Pm-3m HoTl(110) on P-3m1 Nd2O3(0001) / ML-r²SCAN+rVV10 with HSE06 band edges (remark: this method failed a lab check; 4f levels left out) / electron injection barrier: 1.05 eV
P63/mmc Ti2AlC(0001) on Pm-3m CsPbBr3(100) / ML-r²SCAN+rVV10 with HSE06 band edges (remark: this method failed a lab check) / electron injection barrier: 0.46 eV
hexagonal PtSn(101̄1)/cubic HfO₂(111) interface, coincidence cell 2 / ML-r²SCAN+rVV10 with HSE06 band edges (remark: this method failed a lab check) / electron injection barrier: 2.04 eV
hexagonal Ta₄AlC₃(0001)/rhombohedral AgScO₂(0001) interface / ML-r²SCAN+rVV10 with HSE06 band edges (remark: this method failed a lab check) / electron injection barrier: 2.88 eV
Pm-3n Nb3Ge(110) on P21/c SrNb2O6(010) / ML-r²SCAN+rVV10 with HSE06 band edges (remark: this method failed a lab check) / electron injection barrier: 0.30 eV
trigonal Ag₂F(101̄0)/cubic KCl(100) interface / ML-r²SCAN+rVV10 with HSE06 band edges (remark: this method failed a lab check) / electron injection barrier: 3.28 eV
cubic VN(100)/cubic AlSb(110) interface / ML-r²SCAN+rVV10 with HSE06 band edges (remark: this method failed a lab check) / electron injection barrier: 1.07 eV
P-3m1 TiTe2(0001) on Fm-3m NaCl(100) / ML-r²SCAN+rVV10 with HSE06 band edges (remark: this method failed a lab check) / electron injection barrier: 4.08 eV
hexagonal Mg(101̄0)/orthorhombic CaSnO₃(010) interface / ML-r²SCAN+rVV10 with HSE06 band edges (remark: this method failed a lab check) / electron injection barrier: 0.13 eV
cubic K(110)/cubic CuBr(110) interface / ML-r²SCAN+rVV10 with HSE06 band edges (remark: this method failed a lab check) / electron injection barrier: 0.36 eV
hexagonal Ti(101̄1)/trigonal Li₂CeN₂(0001) interface / ML-r²SCAN+rVV10 with HSE06 band edges (remark: this method failed a lab check) / electron injection barrier: 0.63 eV
I4/mcm W2B(001) on Fm-3m Cs2GeF6(111), fit 4 / ML-r²SCAN+rVV10 with HSE06 band edges (remark: this method failed a lab check) / electron injection barrier: 2.13 eV
tetragonal RuO₂(101)/rhombohedral MgAl₂Se₄(0001) interface / ML-r²SCAN+rVV10 with HSE06 band edges (remark: this method failed a lab check) / electron injection barrier: 1.31 eV
cubic CoSi(110)/tetragonal TeO₂(101) interface / ML-r²SCAN+rVV10 with HSE06 band edges (remark: this method failed a lab check) / electron injection barrier: 1.55 eV
hexagonal Ta₄AlC₃(0001)/orthorhombic FeP₂(001) interface / ML-r²SCAN+rVV10 with HSE06 band edges (remark: this method failed a lab check) / electron injection barrier: 0.76 eV
Pnma Co2Si(001) on Fddd Ag2SeO4(011) / ML-r²SCAN+rVV10 with HSE06 band edges (remark: this method failed a lab check) / electron injection barrier: 0.21 eV
cubic Nb(110)/tetragonal BaTiO₃(100) interface / ML-r²SCAN+rVV10 with HSE06 band edges (remark: this method failed a lab check) / electron injection barrier: 0.15 eV
cubic AcH₂(110)/hexagonal CrSi₂(101̄0) interface / ML-r²SCAN+rVV10 with HSE06 band edges (remark: this method failed a lab check) / electron injection barrier: 0.96 eV
tetragonal VNi₃(101)/tetragonal AgAlSe₂(101) interface / ML-r²SCAN+rVV10 with HSE06 band edges (remark: this method failed a lab check) / electron injection barrier: 0.78 eV
hexagonal FeSn(0001)/tetragonal Nd₂O₂Te(101) interface / ML-r²SCAN+rVV10 with HSE06 band edges (remark: this method failed a lab check; 4f levels left out) / electron injection barrier: 1.48 eV
tetragonal CrO₂(110)/cubic GaAs(110) interface / ML-r²SCAN+rVV10 with HSE06 band edges (remark: this method failed a lab check) / electron injection barrier: 1.18 eV
tetragonal MnPt(101)/cubic Na₂O(110) interface / ML-r²SCAN+rVV10 with HSE06 band edges (remark: this method failed a lab check) / electron injection barrier: 0.49 eV
orthorhombic Ni₂Si(100)/orthorhombic LaOS(111) interface, coincidence cell 2 / ML-r²SCAN+rVV10 with HSE06 band edges (remark: this method failed a lab check) / electron injection barrier: 1.65 eV
tetragonal Ti₅Te₄(100)/rhombohedral Ba₃P₂O₈(0001) interface, coincidence cell 2 / ML-r²SCAN+rVV10 with HSE06 band edges (remark: this method failed a lab check) / electron injection barrier: 5.02 eV